Machine-learning estimates

Formula  Space group  Case  Method  E_vac − E_VBM [eV]
YCrWO6  Pna21  (100) surface, from the bulk band edges  ML-r2SCAN+U  6.58
Ba4Sn3Ge2O14  C2/c, monoclinic  (201) surface, from the bulk band edges  ML-hybrid DFT (HSE06)  6.65
Sr2Hf3O8  C2/m, monoclinic  (31-1) surface, from the bulk band edges  ML-hybrid DFT (HSE06)  7.32
Cs2(MoO2)2(TeO4)3  P-421m  (001) surface, from the bulk band edges  ML-DFT (r2SCAN)  5.92
K2MgV2O7  P-421m, tetragonal  (111) surface, from the bulk band edges  ML-hybrid DFT (HSE06)  7.29
Ni7O10  P2/m, monoclinic  (103) surface, from the bulk band edges  ML-DFT (r2SCAN)  6.09
BeGeAsP  Cc  (010) surface, from the bulk band edges  ML-DFT (r2SCAN)  5.30
CaGeF6  R-3, rhombohedral  (01-12) surface, from the bulk band edges  ML-hybrid DFT (HSE06)  11.43